Approximate values: calculated results with some random noise added.

For a defect pair of H at an interstitial site and a C-for-N substitution ($\mathrm{H_{i}}$–$\mathrm{C_{N}}$) in AlN (aluminum nitride), approximate HSE06 gives the (+1/0) donor level above the valence band as 0.9 eV.
At the approximate PBE0 level, the (+2/0) transition level above the valence band for a defect pair of H at an interstitial site and a N-for-O substitution ($\mathrm{H_{i}}$–$\mathrm{N_{O}}$) in m-zirconium dioxide is 2.06 eV.
Approximate HSE06 predicts the (+2/+1) double donor level above the valence band for a defect pair of a native C interstitial and C on the Si site ($\mathrm{C_{i}}$–$\mathrm{C_{Si}}$) in 4H-silicon carbide to be 1.2 eV.
Property: (+1/0) donor level above the valence band; system: a defect pair of a Sn-for-Zn substitution and a Mg-for-Zn substitution ($\mathrm{Sn_{Zn}}$–$\mathrm{Mg_{Zn}}$) in ZnO (zinc(II) oxide) (remark: at or just beyond a band edge in HSE06); approximate r²SCAN value: about 1.11 eV.
Evaluating the (−2/−3) triple acceptor level above the valence band for a defect pair of a vacancy on the O sublattice and a vacancy on the Hf sublattice ($\mathrm{V_{O}}$–$\mathrm{V_{Hf}}$) in monoclinic hafnia with approximate HSE06 gives about 5.24 eV.
Evaluating the (+1/0) donor level above the valence band for S on O's site in α-quartz SiO2 (P3221) with approximate r²SCAN gives about 0.8 eV.
Next is Mg on Ga's site next to a vacancy of Ga in beta-Ga2O3 (C2/m) (remark: Mg_Ga–v_Ga(-3) may not be converged; Mg_Ga–v_Ga can rearrange into a lower defect), where approximate r²SCAN puts the (−2/−3) triple acceptor level above the valence band at 1.27 eV.
